Estimates, from a fitted model

Each compound, then its ML-estimated elastic constant C44 [gigapascals]
YbNb3, 20.5
ScCoIn5, 35.8
TeFe3, 23.1
B6Pd23, 46.5
HfMg3Bi2P2, 19.2
Cd0.19Mg0.81O, 107
MnFe2, 123
Ag2HgGeTe4, 19.9